amorphous Ga27Te73 by ML-r²SCAN (remark: a learned potential made the glass) => DC dielectric constant 22.7
monoclinic Ta$_{2}$Te$_{3}$(20$\bar{1}$) on cubic CaF$_{2}$(110) by ML-r²SCAN+rVV10 (remark: this method failed a lab check) => work of separation W$_{sep}$ 0.27 J m-2
NaPb$_{3}$SiSe$_{4}$Br$_{3}$ (space group P$\bar{3}$) by ML-HSE => formation energy -0.85 eV per atom
AuGa$_{3}$ (space group P4$_{2}$/mnm) by ML-r²SCAN (remark: without LO-TO splitting) => highest optical phonon frequency at Γ 215 cm⁻¹
URhIr (space group P-62m) by ML-r²SCAN => free-carrier plasma frequency 2.17 eV
Br$_{16}$H$_{12}$MnN$_{2}$O$_{4}$ (space group P$\bar{1}$) by ML-r²SCAN+rVV10 and HSE06 => low-frequency dielectric constant 7.8
YTe/diamond(111) contact by ML-r²SCAN with HSE06 band edges (remark: this method failed a lab check) => E$_{c}$ − E$_{F}$ at the interface 4.03 eV
Sc$_{5}$HfP$_{6}$ (space group C2/m) by ML-r²SCAN => free-carrier plasma frequency 3.76 eV
hexagonal Pm(0001) contact on hexagonal K$_{3}$As(0001) by ML-r²SCAN+rVV10 with HSE06 band edges (remark: this method failed a lab check; 4f levels left out) => E$_{c}$ − E$_{F}$ at the interface -0.30 eV
NaNi$_{4}$Be$_{2}$As$_{2}$ (space group P4/mmm) by ML-r²SCAN => predicted energy gap 0.00 eV
Cr$_{6}$HfF$_{12}$ (space group R$\bar{3}$) by ML-r²SCAN (remark: without LO-TO splitting) => highest optical phonon frequency at Γ 571 cm⁻¹
CuCd$_{2}$BS$_{4}$ (space group F$\bar{4}$3m) by ML-HSE => high-frequency dielectric constant ε$_{∞}$ 6.02
non-crystalline Se$_{41}$As$_{25}$Ge$_{24}$Te$_{10}$ by ML-r²SCAN (remark: a learned potential made the glass) => DC dielectric constant 12.7
(010)-oriented NbMo$_{3}$O$_{11}$ surface (space group Pbcm) by ML-r²SCAN => work function 6.07 eV
Pr$_{3}$Gd$_{2}$H$_{5}$O$_{10}$ (space group P$\bar{4}$2$_{1}$m), H self-interstitial, in the growth environment that most promotes this defect by ML-r²SCAN with HSE06 band edges (remark: further charges may be stable) => formation energy (E$_{F}$ = E$_{g}$/2) 0.64 eV
Hf$_{3}$MoO$_{8}$ (space group P$\bar{1}$), vacant O site by ML-HSE (remark: further charges may be stable) => (+/0) CTL above the VBM 1.76 eV
ScZrPSe (space group R3m) by ML-PBEsol+U (remark: without LO-TO splitting) => highest optical phonon frequency at Γ 346 cm⁻¹
Al$_{2}$MoO$_{6}$ (space group P4$_{2}$/mnm), Si substituting for Al by ML-HSE (remark: further charges may be stable) => (+/0) CTL above the VBM 1.68 eV
Na4BiAl3S8 (space group R-3m, rhombohedral) by ML-r²SCAN => effective mass of electrons 0.53 m_0
non-crystalline La$_{2}$O$_{3}$-MgO-Sc$_{2}$O$_{3}$-SiO$_{2}$ (molar ratio 29.4:41.2:17.6:11.8) by ML-r²SCAN (remark: a learned potential made the glass) => predicted energy gap including band tails 3.95 eV
oxygen in hexagonal close-packed cobalt at 500 K by ML-r²SCAN => Gibbs free energy of grain boundary segregation -0.91 eV
Ge$_{2}$TeO$_{3}$ (space group Pmn2$_{1}$) by ML-r²SCAN+rVV10 => compression modulus 34.1 GPa
LuScO$_{3}$ (space group P2/m) by ML-HSE => high-frequency dielectric constant ε$_{∞}$ 3.91
Ba$_{2}$MgNiO$_{6}$ (space group Fm$\bar{3}$m) by ML-HSE => predicted energy gap 0.04 eV
HgAuS (space group C2/m), one mercury and one sulfur atom with their lattice sites swapped, charge: 0 by ML-r²SCAN+rVV10 => antisite pair formation energy (nearby sites) 1.82 eV
MoSi$_{2}$N$_{4}$ monolayer/Ga(010) interface by ML-r²SCAN+rVV10 with HSE06 band edges (remark: this method failed a lab check) => E$_{c}$ − E$_{F}$ at the interface 0.79 eV
Mg2Cu3Pd2 (space group C2/m) by ML-r²SCAN => free-carrier plasma frequency 6.51 eV
(100)-oriented Heusler AlZrCo$_{2}$ surface by ML-r²SCAN => work function 4.11 eV
β-Al$_{1.25}$In$_{0.25}$Ga$_{0.5}$O$_{3}$/β-Ga$_{1.75}$Al$_{0.25}$O$_{3}$ (substrate: β-AlGaO$_{3}$($\bar{2}$01)) by an ML model of a dielectric-dependent hybrid with spin–orbit coupling (remark: this method failed a lab check) => ΔE$_{v}$ (β-Al$_{1.25}$In$_{0.25}$Ga$_{0.5}$O$_{3}$ relative to β-Al$_{0.25}$Ga$_{1.75}$O$_{3}$) -0.04 eV
Mg$_{0.6875}$Hg$_{0.3125}$S/Al$_{0.3125}$Ga$_{0.6875}$As$_{0.6875}$P$_{0.3125}$ (substrate: GaAs(001)) by ML-HSE06 with spin–orbit coupling (remark: this method failed a lab check) => ΔE$_{v}$ (Hg$_{0.3125}$Mg$_{0.6875}$S relative to Al$_{0.3125}$Ga$_{0.6875}$As$_{0.6875}$P$_{0.3125}$) -1.41 eV
C19H13BrO (space group P-1) by ML-r²SCAN (remark: without LO-TO splitting) => highest optical phonon frequency at Γ 3116 cm⁻¹
cubic Si(100)/orthorhombic LaRhO$_{3}$(100) interface by ML-r²SCAN+rVV10 with HSE06 band edges => ΔE$_{v}$ (Si relative to LaRhO$_{3}$) 0.94 eV